Predictions of a model fitted to DFT for real and hypothetical materials (not calculations).

C(111) (Fd-3m) with a Ti2GaN(0001) (P63/mmc) overlayer was studied in ML-r²SCAN+rVV10 with HSE06 band edges (remark: this method failed a lab check), where its n-SBH equals 4.30 eV. OsAl2(001) (I4/mmm) with a ZrRh3(100) (Pm-3m) overlayer was studied in ML-r²SCAN+rVV10 with HSE06 band edges (remark: this method failed a lab check), where its n-SBH equals 0.62 eV. Pnma Co2Si(101) on F-43m BP(111)B was studied in ML-r²SCAN+rVV10 with HSE06 band edges (remark: this method failed a lab check), where its n-SBH equals 1.20 eV. Within ML-r²SCAN+rVV10 with HSE06 band edges, P42/nmc Nb4O5(100) on Pnma SrV2O6(100) (remark: this method failed a lab check) is found to have an n-SBH of 0.50 eV. Fd-3m TiW(110) [bcc (110)] on F-43m BeTe(110) was studied in ML-r²SCAN+rVV10 with HSE06 band edges (remark: this method failed a lab check), where its n-SBH equals 0.96 eV. Within ML-r²SCAN+rVV10 with HSE06 band edges, AlP(100) (F-43m) with a ScPt3(100) (Pm-3m) overlayer (remark: this method failed a lab check) is found to have an n-SBH of 1.01 eV. Within ML-r²SCAN+rVV10 with HSE06 band edges, AlGaN2(010) (Pmc21) [wurtzite (10-10)] with a ScS(100) (Fm-3m) overlayer, fit 2 (remark: this method failed a lab check) is found to have an n-SBH of 1.71 eV. Within ML-r²SCAN+rVV10 with HSE06 band edges, Fd-3m Fe3O4(100) on F-43m TiPtSn(110) (remark: this method failed a lab check) is found to have an n-SBH of 0.73 eV. MgO(100) (Fm-3m) with a Sc2C(0001) (P-3m1) overlayer was studied in ML-r²SCAN+rVV10 with HSE06 band edges (remark: this method failed a lab check), where its n-SBH equals 1.95 eV. GaN(110) (F-43m) with a NbP(101) (I41md) overlayer was studied in ML-r²SCAN+rVV10 with HSE06 band edges (remark: this method failed a lab check), where its n-SBH equals 0.73 eV. Within ML-r²SCAN+rVV10 with HSE06 band edges, SrZnO2(100) (Pnma) with a WN(0001) (P-6m2) overlayer, fit 2 (remark: this method failed a lab check) is found to have an n-SBH of 1.72 eV. Within ML-r²SCAN+rVV10 with HSE06 band edges, C(100) (Fd-3m) with a PtCoO2(01-12) (R-3m) overlayer, fit 3 (remark: this method failed a lab check) is found to have an n-SBH of 4.23 eV. SiS2(100) (Ibam) with a ZrNi3(10-10) (P63/mmc) overlayer was studied in ML-r²SCAN+rVV10 with HSE06 band edges (remark: this method failed a lab check), where its n-SBH equals 1.69 eV. OsGe(110) (P213) with a W5Si3(110) (I4/mcm) overlayer was studied in ML-r²SCAN+rVV10 with HSE06 band edges (remark: this method failed a lab check), where its n-SBH equals 0.61 eV. Within ML-r²SCAN+rVV10 with HSE06 band edges, Cu3TaSe4(110) (P-43m) with a TaN(10-11) (P-62m) overlayer (remark: this method failed a lab check) is found to have an n-SBH of 1.01 eV. Within ML-r²SCAN+rVV10 with HSE06 band edges, C(110) (Fd-3m) with a W(100) (Im-3m) overlayer (remark: this method failed a lab check) is found to have an n-SBH of 4.26 eV.